Estimates, from a fitted model

For each compound: ML-estimated formation enthalpy [eV per atom]; ML-estimated Debye temperature [K]; ML-estimated bulk modulus B [GPa]; ML-estimated thermal conductivity [W/(cm K)]
YbAl: -0.41 248 52 0.207
cubic YbRh3 [Pm-3m, cubic]: -0.47 278 180 0.361
Co(OAg)2: -0.68 239 130 0.139
Sr2Au: -0.53 146 26 0.138
Fe3S2: -0.42 365 100 0.0357
SiNiI6: -0.37 118 13 0.0076
Ca(NaO)2: -2.2 554 72 0.090
HfAl1.28In1.72: -0.31 317 90 0.357